crystal & symmetry & method & result \\
\hline
WGe$_{3}$(10$\bar{1}$1) & R$\bar{3}$m & ML-DFT-r2SCAN & work function 4.76 eV \\
ScH2 on CdSe(0001) & - & ML-DFT-r2SCAN & interface energy -0.90 J/m² \\